Estimates for ideal, clean interfaces

ML-r2SCAN+rVV10 gives a film of D8m W₅Si₃(101) on cubic Ir(111) a work of separation of 5.28 J/m². ML-r2SCAN+rVV10 predicts that a film of cubic Fe(100) on cubic CoSi₂(111) has a work of separation of 3.85 J/m².